Estimates from a network trained on simulations for possibly hypothetical materials

## amorphous Hf85Si8Co7 oxide
ML-r²SCAN+rVV10 results
remark: a learned potential made the glass
Young's modulus: 140 GPa

## Nb29.9O61N9.1 glass
ML-r²SCAN+rVV10 results
remark: a learned potential made the glass
Young's modulus: 85 GPa